Output of a DFT surrogate for materials that may not exist (not calculations):

crystal; space group; method; valence spin splitting coefficient α [eV Å]
K4CaBeO4; C2; ML-r2SCAN+SOC; 0.067
Na7TaN4; P312; ML-r2SCAN+SOC; 0.083
Lu3RhO6; R-3; ML-r2SCAN+SOC; 0.000
ScSb3Se6; P21/c; ML-r2SCAN+SOC; 0.000
ordered Sc0.5Ga0.5N; Pmn21; ML-r2SCAN+SOC; 0.090
SrBiO2Br; Pc; ML-r2SCAN+SOC; 0.199
KCs2Sb; Fm-3m; ML-r2SCAN+SOC; 0.000
cesium cadmium chloride; Immm; ML-r2SCAN+SOC; 0.000
RbCdBr2F; P21/m; ML-r2SCAN+SOC; 0.000
Li2NiOF2; I4/mmm; ML-r2SCAN+SOC; 0.000
Cs2AlOHF5; C2/m; ML-r2SCAN+SOC; 0.000
Mg6Se5S; P31m; ML-r2SCAN+SOC; 0.077
niobium oxyphosphate; P21/c; ML-r2SCAN+SOC; 0.000
LiYBr4; P2/m; ML-r2SCAN+SOC; 0.000
barium hexafluoropalladate; R-3m; ML-r2SCAN+SOC; 0.000
MgCd8TeS8; P-31m; ML-r2SCAN+SOC; 0.000